# Approximate values from a learned model for known or invented materials (not simulated directly)

tellurium strontium oxynitride glass (Te0.68Sr0.32O0.929N0.5) by ML-DFT (r2SCAN) (remark: a learned potential made the glass) → per-atom formation energy -1.4 eV atom⁻¹
Te0.59S0.14As0.12Ga0.09Ge0.06 glass by ML-r²SCAN+D3 (remark: a learned potential made the glass) → per-atom formation energy -0.1 eV atom⁻¹
amorphous Sb12Ga5Te70Se13 by ML-r²SCAN+D3 (remark: a learned potential made the glass) → per-atom formation energy 0.0 eV atom⁻¹
amorphous Ga–Ge–Se–S (3 at.% Ga, 33 at.% Ge, 9 at.% Se and 55 at.% S) by ML-r²SCAN+D3 (remark: a learned potential made the glass) → per-atom formation energy -0.3 eV atom⁻¹
S0.54Ge0.31Ga0.15 glass by ML-r²SCAN+D3 (remark: a learned potential made the glass) → per-atom formation energy -0.4 eV atom⁻¹
S0.52As0.22Sb0.16Si0.1 glass by ML-r²SCAN+D3 (remark: a learned potential made the glass) → per-atom formation energy -0.3 eV atom⁻¹
Sr0.34Si0.34La0.32Ox glass by ML-DFT (r2SCAN) (remark: a learned potential made the glass) → per-atom formation energy -3.3 eV atom⁻¹
Te0.45As0.3Ge0.25 glass by ML-r²SCAN+D3 (remark: a learned potential made the glass) → per-atom formation energy 0.1 eV atom⁻¹
Se0.8Si0.12As0.08 glass by ML-r²SCAN+D3 (remark: a learned potential made the glass) → per-atom formation energy -0.1 eV atom⁻¹
amorphous Sb70Al18La12 oxynitride with 39% N by ML-DFT (r2SCAN) (remark: a learned potential made the glass) → per-atom formation energy -1.5 eV atom⁻¹
Al0.59La0.23Si0.18Ox glass by ML-DFT (r2SCAN) (remark: a learned potential made the glass) → per-atom formation energy -3.3 eV atom⁻¹
amorphous Ge23Sb19Te49S9 by ML-r²SCAN+D3 (remark: a learned potential made the glass) → per-atom formation energy 0.0 eV atom⁻¹
Ge0.47Al0.32Zr0.18Y0.03Ox glass by ML-DFT (r2SCAN) (remark: a learned potential made the glass) → per-atom formation energy -2.7 eV atom⁻¹
magnesium aluminum oxynitride glass (Mg0.53Al0.47O1.009N0.151) by ML-DFT (r2SCAN) (remark: a learned potential made the glass) → per-atom formation energy -2.7 eV atom⁻¹
amorphous Al48Sc30Si22 oxide by ML-DFT (r2SCAN) (remark: a learned potential made the glass) → per-atom formation energy -3.2 eV atom⁻¹
Se0.43Ge0.35As0.13Si0.09 glass by ML-r²SCAN+D3 (remark: a learned potential made the glass) → per-atom formation energy -0.1 eV atom⁻¹
Se0.57Ga0.31S0.07Si0.05 glass by ML-r²SCAN+D3 (remark: a learned potential made the glass) → per-atom formation energy -0.5 eV atom⁻¹
Se0.49As0.2Te0.16Si0.11Ge0.04 glass by ML-r²SCAN+D3 (remark: a learned potential made the glass) → per-atom formation energy -0.1 eV atom⁻¹
Te0.68Se0.17Si0.08As0.07 glass by ML-r²SCAN+D3 (remark: a learned potential made the glass) → per-atom formation energy 0.0 eV atom⁻¹
Si0.57Ta0.29Y0.14Ox glass by ML-DFT (r2SCAN) (remark: a learned potential made the glass) → per-atom formation energy -3.0 eV atom⁻¹
amorphous Al59Y28As13 oxide by ML-DFT (r2SCAN) (remark: a learned potential made the glass) → per-atom formation energy -3.2 eV atom⁻¹
Sc0.56Y0.23Si0.21Ox glass by ML-DFT (r2SCAN) (remark: a learned potential made the glass) → per-atom formation energy -3.5 eV atom⁻¹
Al0.48Sc0.32Si0.14Sr0.06Ox glass by ML-DFT (r2SCAN) (remark: a learned potential made the glass) → per-atom formation energy -3.3 eV atom⁻¹
amorphous Si62Sc24Y10La4 oxynitride with 6% N by ML-DFT (r2SCAN) (remark: a learned potential made the glass) → per-atom formation energy -3.1 eV atom⁻¹
amorphous As11Si5Se84 by ML-r²SCAN+D3 (remark: a learned potential made the glass) → per-atom formation energy 0.0 eV atom⁻¹
amorphous Ta63Mg25La12 oxide by ML-DFT (r2SCAN) (remark: a learned potential made the glass) → per-atom formation energy -3.0 eV atom⁻¹
S0.57As0.21Ge0.15Ga0.07 glass by ML-r²SCAN+D3 (remark: a learned potential made the glass) → per-atom formation energy -0.2 eV atom⁻¹
Se0.67Ge0.25Si0.08 glass by ML-r²SCAN+D3 (remark: a learned potential made the glass) → per-atom formation energy -0.2 eV atom⁻¹
amorphous Sb79Ta21 oxide by ML-DFT (r2SCAN) (remark: a learned potential made the glass) → per-atom formation energy -2.0 eV atom⁻¹
Mg0.43Al0.3Ta0.16Si0.11Ox glass by ML-DFT (r2SCAN) (remark: a learned potential made the glass) → per-atom formation energy -3.0 eV atom⁻¹
Si0.49Ta0.27Sr0.24Ox glass by ML-DFT (r2SCAN) (remark: a learned potential made the glass) → per-atom formation energy -3.1 eV atom⁻¹
S0.61Ge0.32Se0.07 glass by ML-r²SCAN+D3 (remark: a learned potential made the glass) → per-atom formation energy -0.3 eV atom⁻¹